Estimates, from a fitted model

Table. ML-estimated transverse sound velocity [km/s].
F-43m Zr1.12Ir0.98Sb0.864As0.036: 2.5
Cr4Er2Fe3O18Si3: 3.7
Cu2Ga0.21Ge0.79Se3: 2.1
EuRe2: 1.9
BaP: 2.2
P63/mmc As3Be3La: 3.3
MoScSi: 3.8
La2O8SiY2: 3.3